Predictions of a model fitted to DFT for known or invented materials (not calculations)

Q: What does ML-r²SCAN give for the (101) double perovskite Y2NiRuO6 surface (from the bulk band edges)?
A: The ionization potential is 4.0 eV.

Task: estimate the ML-r²SCAN result for the (22-3) surface of Mn2VS3 (Cm) (from the bulk band edges).
Answer: ionization potential 5.0 eV

Task: estimate the ML-r²SCAN result for the (10$\bar{1}$0) facet of AlF$_3$ (P$\bar{3}$c1, #165) (from the bulk band edges).
Answer: ionization potential 11.4 eV

Q: What does ML-HSE06 give for the (001) facet of Si$_2$BAs (Pna2$_1$, #33) (from the bulk band edges)?
A: The ionization potential is 5.1 eV.